# Learned estimates of DFT results for real and hypothetical materials (not simulated directly)

With an ML model of a dielectric-dependent hybrid+SOC, we obtain for the Y0.5Bi0.5Al0.5Lu0.5O3/KNbO3 interface on SrTiO3(001) (remark: this method failed a lab check) a valence band offset E_v(Y0.5Bi0.5Al0.5Lu0.5O3) − E_v(KNbO3) of 1.16 eV. With an ML model of a dielectric-dependent hybrid+SOC, we obtain for the β-Ga1.25Al0.75O3/β-AlGa0.5In0.5O3 interface on β-Ga2O3(010) (remark: this method failed a lab check) a valence band offset E_v(β-Al0.75Ga1.25O3) − E_v(β-AlIn0.5Ga0.5O3) of 0.07 eV. Calculations on the β-AlGaO3/β-Ga2O3 interface on β-Al1.25Ga0.75O3(010) with an ML model of a dielectric-dependent hybrid+SOC (remark: this method failed a lab check) yield a valence band offset E_v(β-AlGaO3) − E_v(β-Ga2O3) of -0.01 eV. Calculations on the KTaO3/NaNbO3 interface on Ba0.5Pb0.5Hf0.25Sn0.75O3(001) with an ML model of a dielectric-dependent hybrid+SOC (remark: this method failed a lab check) yield a valence band offset E_v(KTaO3) − E_v(NaNbO3) of -0.16 eV. With an ML model of a dielectric-dependent hybrid+SOC, we obtain for NaTaO3/KTa0.25Nb0.75O3 on KTaO3(001) (remark: this method failed a lab check) a valence band offset E_v(NaTaO3) − E_v(KTa0.25Nb0.75O3) of -0.13 eV. Calculations on β-AlGaO3/β-Al0.5In0.25Ga1.25O3 on β-Al0.75In0.5Ga0.75O3(−201) with an ML model of a dielectric-dependent hybrid+SOC (remark: this method failed a lab check) yield a valence band offset E_v(β-AlGaO3) − E_v(β-Al0.5In0.25Ga1.25O3) of -0.26 eV. With an ML model of a dielectric-dependent hybrid+SOC, we obtain for the Pb0.5Ba0.5TiO3/SrSnO3 interface on LaInO3(001) (remark: this method failed a lab check) a valence band offset E_v(Ba0.5Pb0.5TiO3) − E_v(SrSnO3) of 1.32 eV. Calculations on the β-AlGa0.75In0.25O3/β-Al1.5In0.25Ga0.25O3 interface on β-Al0.75Ga1.25O3(010) with an ML model of a dielectric-dependent hybrid+SOC (remark: this method failed a lab check) yield a valence band offset E_v(β-AlIn0.25Ga0.75O3) − E_v(β-Al1.5In0.25Ga0.25O3) of 0.13 eV. Calculations on the β-Ga1.5In0.5O3/β-Al0.75In0.5Ga0.75O3 interface on β-Al1.25In0.5Ga0.25O3(−201) with an ML model of a dielectric-dependent hybrid+SOC (remark: this method failed a lab check) yield a valence band offset E_v(β-In0.5Ga1.5O3) − E_v(β-Al0.75In0.5Ga0.75O3) of 0.04 eV. Calculations on the KNb0.75Ta0.25O3/SrSnO3 interface on NdScO3(001) with an ML model of a dielectric-dependent hybrid+SOC (remark: this method failed a lab check) yield a valence band offset E_v(KTa0.25Nb0.75O3) − E_v(SrSnO3) of 0.69 eV. With an ML model of a dielectric-dependent hybrid+SOC, we obtain for the PbTiO3/KNb0.25Ta0.75O3 interface on BeHfO3(001) (remark: this method failed a lab check) a valence band offset E_v(PbTiO3) − E_v(KTa0.75Nb0.25O3) of 1.30 eV. With an ML model of a dielectric-dependent hybrid+SOC, we obtain for Sr0.5Ca0.5SnO3/PbHf0.5Ti0.5O3 on SrTiO3(001) (remark: this method failed a lab check) a valence band offset E_v(Sr0.5Ca0.5SnO3) − E_v(PbHf0.5Ti0.5O3) of -1.77 eV. Calculations on the β-Ga2O3/β-In0.5Al0.5GaO3 interface on β-Ga2O3(−201) with an ML model of a dielectric-dependent hybrid+SOC (remark: this method failed a lab check) yield a valence band offset E_v(β-Ga2O3) − E_v(β-Al0.5In0.5GaO3) of -0.41 eV. Calculations on the SrSnO3/PbTi0.75Hf0.25O3 interface on SrTiO3(001) with an ML model of a dielectric-dependent hybrid+SOC (remark: this method failed a lab check) yield a valence band offset E_v(SrSnO3) − E_v(PbHf0.25Ti0.75O3) of -1.81 eV. With an ML model of a dielectric-dependent hybrid+SOC, we obtain for the β-Ga2O3/β-AlGaO3 interface on β-Al0.25In0.5Ga1.25O3(010) (remark: this method failed a lab check) a valence band offset E_v(β-Ga2O3) − E_v(β-AlGaO3) of 0.03 eV. With an ML model of a dielectric-dependent hybrid+SOC, we obtain for SrHf0.5Ti0.5O3/La0.5Y0.5ScO3 on SrSnO3(001) (remark: this method failed a lab check) a valence band offset E_v(SrHf0.5Ti0.5O3) − E_v(La0.5Y0.5ScO3) of -0.12 eV. With an ML model of a dielectric-dependent hybrid+SOC, we obtain for the K0.5Na0.5Ta0.5Nb0.5O3/La0.5Bi0.5In0.5Y0.5O3 interface on PrScO3(001) (remark: this method failed a lab check) a valence band offset E_v(K0.5Na0.5Ta0.5Nb0.5O3) − E_v(La0.5Bi0.5In0.5Y0.5O3) of -0.70 eV. With an ML model of a dielectric-dependent hybrid+SOC, we obtain for the NaTaO3/SrSnO3 interface on BaHf0.25Ti0.75O3(001) (remark: this method failed a lab check) a valence band offset E_v(NaTaO3) − E_v(SrSnO3) of 0.55 eV. Calculations on the BaTi0.75Sn0.25O3/SrSnO3 interface on KNbO3(001) with an ML model of a dielectric-dependent hybrid+SOC (remark: this method failed a lab check) yield a valence band offset E_v(BaSn0.25Ti0.75O3) − E_v(SrSnO3) of 0.66 eV. With an ML model of a dielectric-dependent hybrid+SOC, we obtain for the PbHfO3/BiY0.5In0.5O3 interface on KTaO3(001) (remark: this method failed a lab check) a valence band offset E_v(PbHfO3) − E_v(BiIn0.5Y0.5O3) of -0.20 eV. Calculations on the LaY0.5Al0.5O3/BaZrO3 interface on SrZr0.75Sn0.25O3(001) with an ML model of a dielectric-dependent hybrid+SOC (remark: this method failed a lab check) yield a valence band offset E_v(LaAl0.5Y0.5O3) − E_v(BaZrO3) of 0.36 eV. Calculations on the β-Ga1.5In0.5O3/β-AlGa0.75In0.25O3 interface on β-Al0.5Ga1.5O3(001) with an ML model of a dielectric-dependent hybrid+SOC (remark: this method failed a lab check) yield a valence band offset E_v(β-In0.5Ga1.5O3) − E_v(β-AlIn0.25Ga0.75O3) of 0.31 eV. Calculations on the LaLuO3/Na0.5K0.5NbO3 interface on KNbO3(001) with an ML model of a dielectric-dependent hybrid+SOC (remark: this method failed a lab check) yield a valence band offset E_v(LaLuO3) − E_v(K0.5Na0.5NbO3) of 0.30 eV. With an ML model of a dielectric-dependent hybrid+SOC, we obtain for the β-Ga1.25Al0.75O3/β-Al0.25In0.25Ga1.5O3 interface on β-Al1.5Ga0.5O3(001) (remark: this method failed a lab check) a valence band offset E_v(β-Al0.75Ga1.25O3) − E_v(β-Al0.25In0.25Ga1.5O3) of -0.15 eV.